Q: What does ML-r2SCAN+U give for the (001) facet of ZnNiIrO4 in P4122?
A: The valence band maximum below the vacuum level is 4.86 eV.

Task: estimate the ML-r2SCAN+rVV10 result for Ba3In2O6(001) (I4/mmm) with a Ge(110) (Fd-3m) overlayer (remark: this method failed a lab check).
Answer: ideal work of separation (W_sep) 0.82 J m⁻²

Q: What does ML-r²SCAN give for the (10-10) facet of AgIn(TeO4)2 in P321?
A: The surface energy per unit area is 0.86 J m⁻².

Task: estimate the ML-r2SCAN+rVV10 result for amorphous hafnium titanium aluminum oxynitride (Ti/(Hf+Ti+Al) = 0.18, Al/(Hf+Ti+Al) = 0.08, N/(N+O) = 0.07) (remark: a learned potential made the glass).
Answer: ΔEf -3.47 eV/atom

Q: What does ML-r2SCAN+D3 give for a-Ge0.27As0.25Te0.14Se0.34 (remark: a learned potential made the glass)?
A: The predicted energy gap excluding band tails is 1.30 eV.

Q: What does ML-r2SCAN+rVV10 give for Co3Sb4(N2H4)2(OH)2Se8 in P-1?
A: The shear modulus is 12.7 GPa.

Task: estimate the ML-r²SCAN result for a film of Ta3Sb on amorphous Al2O3, with 2 O/nm² at the interface (remark: a learned potential made the glass; this method failed a lab check).
Answer: EWF 4.31 eV

Task: estimate the ML-r²SCAN result for Pr2MgSn4 in Pnma.
Answer: shear modulus 27.6 GPa

Q: What does ML-r2SCAN+rVV10 give for a-Si0.88Zn0.12O1.88 (remark: a learned potential made the glass)?
A: The ΔEf is -2.84 eV/atom.

Q: What does ML-r²SCAN give for the (111) surface of Sr5GeSi2 in I4/mcm?
A: The work function Φ is 2.42 eV.

Q: What does ML-r2SCAN+rVV10 give for amorphous Na0.85Si0.15 alloy (remark: a learned potential made the glass)?
A: The density (d) is 2.41 g cm⁻³.

Task: estimate the ML-r²SCAN result for Pd2AsO4 in P-1.
Answer: predicted band gap 0.00 eV